{"compound": "amorphous Si81Al10La9 oxynitride with 59% N", "method": "ML-r2SCAN+rVV10", "remark": "a learned potential made the glass", "mass density ρm [g/cm³]": 3.3}
{"compound": "InAs1−xSbx (x = 0.5)/InxAl1−xSb (x = 0.3125) (substrate: GaAs(001))", "method": "ML-HSE06+SOC", "remark": "this method failed a lab check", "valence band offset of InAs0.5Sb0.5 with respect to In0.3125Al0.6875Sb [eV]": 0.0}
{"compound": "orthorhombic La4AlZnGe6", "space_group": "Cmmm", "method": "ML-r²SCAN", "rigidity modulus [GPa]": 39}
{"compound": "rhombohedral BaSn2WO6(21-34) surface", "space_group": "R-3", "method": "an ML model of the study of adsorption in HSE06+D4 (starting from r2SCAN's structures)", "H* adsorption energy ΔE_ads (hybrid DFT, HSE06+D4) [eV]": 0.3}
{"compound": "YSi2N3", "space_group": "Pnma", "system": "(110) surface", "method": "ML-r²SCAN", "VBM depth below vacuum [eV]": 4.0}
{"compound": "amorphous 31.6In2O3-39.5SiO2-28.9GeO2 (mol%)", "method": "ML-r²SCAN", "remark": "a learned potential made the glass", "static dielectric constant ε0": 10}
{"compound": "trigonal BiSbTe2(10-12) surface", "space_group": "P3m1", "method": "ML-r2SCAN+rVV10", "workfunction [eV]": 4.4}
{"compound": "hexagonal CaRh6As4", "space_group": "P6/mmm", "method": "ML-r2SCAN, quasi-harmonic to first order", "average linear CTE at 300 K (r2SCAN) [×10⁻⁶ K⁻¹]": 10}
{"compound": "In0.5Al0.0625Ga0.4375P/AlAs (substrate: GaAs(110))", "method": "ML-HSE06+SOC", "remark": "this method failed a lab check", "valence band offset of In0.5Al0.0625Ga0.4375P with respect to AlAs [eV]": 0.0}
{"compound": "orthorhombic LuPd2Zn(1 0 1) surface", "space_group": "Pnma", "method": "ML-r²SCAN", "workfunction [eV]": 3.5}
{"compound": "PbZrO3/BaxPb1−xTiO3 (x = 0.5) (substrate: SrTiO3(001))", "method": "an ML model of a dielectric-dependent hybrid+SOC", "remark": "this method failed a lab check", "valence band offset of PbZrO3 with respect to Ba0.5Pb0.5TiO3 [eV]": 0.0}
{"compound": "Sr2LaAg6", "space_group": "P6/mmm", "method": "ML-r²SCAN", "rigidity modulus [GPa]": 16}
{"compound": "cubic Sn", "space_group": "Fd-3m", "system": "Ru in dilute solid solution", "method": "ML-r²SCAN", "heat of solution ΔH_sol from the pure element [eV]": 2.1}
{"compound": "single-layer PdSe2 supported on Sb (01-12)", "method": "ML-r2SCAN+rVV10", "rigid work of separation [J m-2]": 0.4}
{"compound": "SrxPb1−xTiO3 (x = 0.5)/SrZrxTi1−xO3 (x = 0.25) (substrate: CaTiO3(001))", "method": "an ML model of a dielectric-dependent hybrid+SOC", "remark": "this method failed a lab check", "valence band offset of Sr0.5Pb0.5TiO3 with respect to SrZr0.25Ti0.75O3 [eV]": 1.4}
{"compound": "monoclinic MgAlSiN3", "space_group": "Cc", "system": "temperature: 300", "method": "ML-r²SCAN", "r2SCAN-BTE orientationally averaged lattice thermal conductivity at 300 K in the isotopically pure limit [W/m·K]": 74}
{"compound": "thortveitite-type In2Si2O7 (110)/trigonal CaMg2N2 (0001) heterostructure", "method": "ML-r2SCAN+rVV10 with HSE06 band edges", "valence band offset of In2Si2O7 with respect to CaMg2N2 [eV]": -3.2}
{"compound": "bcc Li (111) deposited on trigonal SrMg2Bi2 (0001)", "method": "ML-r2SCAN+rVV10 with HSE06 band edges", "remark": "this method failed a lab check", "Schottky barrier Φn [eV]": 0.2}
{"compound": "cubic Ca3BiN (110)/hexagonal TaSi2 (0001)", "method": "ML-r2SCAN+rVV10", "remark": "this method failed a lab check", "work of separation [J m-2]": 1.4}
{"compound": "Na3Ca3AlSb4", "space_group": "P63mc", "method": "ML-HSE06", "estimated E_gap [eV]": 1.1}
{"compound": "TlAgSn2Au5Se6", "space_group": "Pm-3m", "method": "ML-HSE06", "estimated E_gap [eV]": 0.0}
{"compound": "a-Sb30As13Se57", "method": "ML-r2SCAN+D3", "remark": "a learned potential made the glass", "formation energy [eV per atom]": -0.1}
{"compound": "cubic AgAl5Te5S3", "space_group": "P-43m", "method": "ML-HSE06", "heat of formation [eV per atom]": -0.7}
{"compound": "rhombohedral MgNi4Al3", "space_group": "R-3m", "method": "ML-r²SCAN", "ωp [eV]": 6.3}
{"compound": "TaRu on InGaAs2(001)", "method": "ML-r2SCAN with HSE06 band edges", "remark": "this method failed a lab check", "Schottky barrier Φn [eV]": 0.0}
{"compound": "amorphous 81Y2O3-19Al2O3 (mol%)", "method": "an ML model of a learned potential", "ρ_mass [g/cm³]": 4.7}
{"compound": "trigonal RhCdTlH6", "space_group": "P312", "method": "ML-r²SCAN", "conduction-band effective mass [m_e]": 0.5}
{"compound": "Mg-ended MgB2 (0001) (aluminium diboride type) with a CuZn (110) overlayer", "method": "ML-r2SCAN+rVV10", "remark": "this method failed a lab check", "work of separation [J m-2]": 2.5}
{"compound": "a-S12Si88", "method": "ML-r2SCAN+rVV10", "remark": "a learned potential made the glass", "E-modulus [GPa]": 86}
{"compound": "AlF3 (10−10) (rhombohedral trifluoride type) with a CuZn (110) overlayer", "method": "ML-r2SCAN+rVV10 with HSE06 band edges", "Schottky barrier Φn [eV]": 2.4}
{"compound": "a-SiO2/a-HfO2 interface with Lu–Mo oxide interlayer (cation ratio 75:25)", "method": "ML-r²SCAN", "remark": "a learned potential made the glass; this method failed a lab check; the HfO2 is largely crystalline", "change in threshold voltage [V]": -0.15}
{"compound": "P6/mmm ZrB2(10-11) on Pm-3m LaAlO3(110)", "method": "ML-r2SCAN+rVV10 with HSE06 band edges", "remark": "this method failed a lab check", "Schottky barrier Φn [eV]": 0.8}